Every entry in this file is a machine-learned estimate of what the listed functional would return, not a calculated or measured result. Some random noise has been added.

Applied to a pair made of a carbon interstitial and phosphorus incorporated on the oxygen sublattice in MgO, ML-DFT-HSE06 gives the binding energy (positive if they attract) (between neutral defects) as 1.74 eV.
Result for the ruthenium-lithium pair (Ru_{i}–Li_{B}) in zincblende boron nitride, ML-DFT-HSE06 level, binding energy (positive if they attract) (between neutral defects): 7.1 eV.
With the ML-DFT-HSE06 functional, the binding energy Eb (neutral pair from neutral constituents, > 0 is attractive) for substitutional yttrium adjacent to an interstitial hafnium atom in diamond (C) works out to 7.23 eV.
Based on ML-DFT-HSE06, the pairing energy (positive if bound) for neutral pair from neutral constituents for the Ge–Hf complex (Ge_Al–Hf_i) in rhombohedral AlLaO3 is estimated at 0.3 eV.
We consider Al on La's site next to interstitial Sc in hexagonal La2O3 (P-3m1), for which the ML-DFT-HSE06 binding energy E_b (neutral defects, positive = bound) is 2.4 eV.
For the complex formed by a Bi atom occupying an O lattice site and a Se atom occupying an O lattice site (BiO–SeO) in zirconium silicate (I41/amd, No. 141), the ML-DFT-HSE06 binding energy (positive if they attract) (between neutral defects) is about 1.04 eV.
ML-DFT-HSE06 puts the pairing energy (neutral pair from neutral constituents, > 0 is attractive) for a Cd_Al-Cu_i pair in rhombohedral lanthanum aluminate at about 4.5 eV.
Q: What is the ML-DFT-HSE06 complex binding energy for neutral pair from neutral constituents (positive = bound) for the H_i–P_O complex in rutile GeO2 (No. 136)? A: about 2.08 eV.
